Estimates from a network trained on simulations for known or invented materials (not simulated directly)

Crystal	Theory	Remark	Result
Ge₀.₁₅₆₂₅Si₀.₈₄₃₇₅/Ge interface, (001) orientation, at the in-plane lattice constant of Si₀.₈₄Ge₀.₁₆	ML-HSE06 + SOC	this method failed a lab check	VBO (Si₀.₈₄₃₇₅Ge₀.₁₅₆₂₅ relative to Ge) -0.9 eV
In0.875Ga0.125As/Al0.9375Ga0.0625As on In0.875Al0.125As(001)	ML-HSE06 + SOC	this method failed a lab check	VBO (In₀.₈₇₅Ga₀.₁₂₅As relative to Al₀.₉₃₇₅Ga₀.₀₆₂₅As) 0.2 eV
GaAs₀.₆₂₅P₀.₁₂₅Sb₀.₂₅/Cd₀.₈₇₅Mg₀.₁₂₅S₀.₈₇₅Se₀.₁₂₅ interface, (001) orientation, at the in-plane lattice constant of InP	ML-HSE06 + SOC	this method failed a lab check	VBO (GaAs₀.₆₂₅P₀.₁₂₅Sb₀.₂₅ relative to Cd₀.₈₇₅Mg₀.₁₂₅S₀.₈₇₅Se₀.₁₂₅) 1.7 eV
In/Ge₀.₅₉₃₇₅Si₀.₄₀₆₂₅ interface, (001) orientation, at the in-plane lattice constant of Si	ML-HSE06 + SOC	this method failed a lab check	VBO (In relative to Si₀.₄₀₆₂₅Ge₀.₅₉₃₇₅) 0.1 eV
In₀.₁₈₇₅Al₀.₇₅Ga₀.₀₆₂₅As/AlSb₀.₃₁₂₅As₀.₆₈₇₅ interface, (110) orientation, at the in-plane lattice constant of GaAs	ML-HSE06 + SOC	this method failed a lab check	VBO (In₀.₁₈₇₅Al₀.₇₅Ga₀.₀₆₂₅As relative to AlAs₀.₆₈₇₅Sb₀.₃₁₂₅) -0.4 eV
Ge₀.₉₆₈₇₅Si₀.₀₃₁₂₅/GaSb₀.₁₈₇₅As₀.₈₁₂₅ interface, (001) orientation, at the in-plane lattice constant of GaAs	ML-HSE06 + SOC	this method failed a lab check	VBO (Si₀.₀₃₁₂₅Ge₀.₉₆₈₇₅ relative to GaAs₀.₈₁₂₅Sb₀.₁₈₇₅) 0.3 eV
Zn0.75Mg0.25Se/In0.5Al0.25Ga0.25As0.25P0.75 on GaAs(110)	ML-HSE06 + SOC	this method failed a lab check	VBO (Zn₀.₇₅Mg₀.₂₅Se relative to In₀.₅Al₀.₂₅Ga₀.₂₅As₀.₂₅P₀.₇₅) -0.7 eV
CdTe₀.₁₂₅Se₀.₈₇₅/MgTe₀.₆₈₇₅Se₀.₃₁₂₅ interface, (001) orientation, at the in-plane lattice constant of CdTe	ML-HSE06 + SOC	this method failed a lab check	VBO (CdSe₀.₈₇₅Te₀.₁₂₅ relative to MgSe₀.₃₁₂₅Te₀.₆₈₇₅) 0.3 eV